Estimates, from a fitted model

For each compound: ML-estimated hardness [gigapascals]; ML-estimated bulk modulus [GPa]; ML-estimated enthalpy of formation from the elements [eV/atom]
Zr1.73Nb0.27AlC 6.1 140 -0.77
C13N2 38.1 110 0.14
Ga6P 3.59 59 -0.13
Ti2AlB2 13.1 170 -0.82
HoAl8Ni4 9.6 120 -0.57
Lu5Al3 4.34 68 -0.43
SrEu7SnRu2 1.39 29 -0.36
Rb2Ge(SbS3)2 (P-3) 0.78 20 -0.73
CeCa2Ge2 3.47 52 -0.77
Ta0.4Nb0.6C0.98 16.1 320 -0.75
SmHo2NbO7 9.0 140 -3.64
GeC (germanium carbide) 24.4 200 0.12
In4Ni3 5.6 110 -0.22
YbSi6 8.1 100 -0.19
Cr5N2 13.1 240 -0.40
Fe7P3 8.4 170 -0.42
SrSe14 0.91 17 -0.21
CdFe3 2.84 110 0.14
Pt5O4 7.5 230 -0.36
EuO6 2.70 29 -1.11
Ti7Pd 3.70 120 -0.18
Si3Ni2O8 10.1 140 -2.53
YRhN 10.2 180 -1.20
Zn2.98La0.02Sb2 1.52 52 -0.13